At the ML-r²SCAN+rVV10 level, NaAlN4H8 [P2_1] shows an effective mass (holes) of 6.0 m0. According to ML-r²SCAN+U, Sr3CoSnO6 [P1] has an effective mass (holes) of 9.6 m0. At the ML-r²SCAN+U level, Cu4Cd2Mn3Si3O15 [P-1] shows an effective mass (holes) of 10.6 m0. According to ML-r²SCAN+U, MoTiCa2O6 [P2_1/c] has an effective mass (holes) of 5.0 m0.